Formula  Symmetry  Functional  Remark  Highest Γ-point phonon frequency [cm⁻¹]
cubic CaSrBa$_{5}$IO$_{10}$  Fm$\bar{3}$m, no. 225  ML-r²SCAN  without LO-TO splitting  636
cubic Rh$_{3}$Cu  Pm$\bar{3}$m, no. 221  ML-r²SCAN  without LO-TO splitting  237
triclinic PtHf$_{7}$N$_{4}$O$_{13}$  P1, no. 1  ML-r²SCAN  without LO-TO splitting  984
orthorhombic NpSr$_{2}$O$_{4}$  Pbam, no. 55  ML-r²SCAN  without LO-TO splitting  559
ZnCoAl4O8  F-43m  ML-r2SCAN+U  without LO-TO splitting  768
BeIr2Se4  Fd-3m  ML-r²SCAN  without LO-TO splitting  413
Ca4Ti3O10  I4/mmm  ML-r2SCAN+rVV10  without LO-TO splitting  789
VO(HCO2)2  Pm  ML-r2SCAN+U  without LO-TO splitting  3305
trigonal Ca$_{2}$BaAs$_{2}$  P$\bar{3}$m1, no. 164  ML-r2SCAN+rVV10  without LO-TO splitting  209
cubic NbCs$_{3}$Se$_{4}$  P$\bar{4}$3m, no. 215  ML-r²SCAN  without LO-TO splitting  299
monoclinic ZrKRbTe$_{3}$  C2/m, no. 12  ML-r2SCAN+rVV10  without LO-TO splitting  208
cubic PdPtDy  F$\bar{4}$3m, no. 216  ML-r²SCAN  without LO-TO splitting  155
orthorhombic Cu$_{5}$CsO$_{3}$  Aea2, no. 41  ML-r2SCAN+U  without LO-TO splitting  683
hexagonal Ga$_{3}$Mn$_{6}$Hf$_{12}$Ge$_{3}$C$_{7}$  P$\bar{6}$m2, no. 187  ML-r²SCAN  without LO-TO splitting  640
triclinic CsHP$_{2}$O$_{6}$  P$\bar{1}$, no. 2  ML-r²SCAN  without LO-TO splitting  2533
orthorhombic ordered Sr$_{0.75}$Ca$_{0.25}$Se  Cmmm, no. 65  ML-r2SCAN+rVV10  without LO-TO splitting  203